In Mg₃Be₄Zn₂P₆ (magnesium beryllium zinc phosphide), ML-estimated surface electron affinity is 3.0 eV.